Neural-network predictions for real and hypothetical materials (not simulated directly)

tetragonal MnO₂ (100) covered by cubic RbAu (110) / ML-r²SCAN+rVV10 (remark: this method failed a lab check) / interface separation energy 1.17 J/m^2
La in Ta at 550 K / ML-r²SCAN / free energy of grain boundary segregation -1.35 eV
Ag, single tin impurity atom / ML-r²SCAN / solution energy relative to the elemental solute 0.04 eV
orthorhombic Sr₂Sn (100) covered by orthorhombic LaGaO₃ (001) / ML-r²SCAN+rVV10 (remark: this method failed a lab check) / interface separation energy 1.26 J/m^2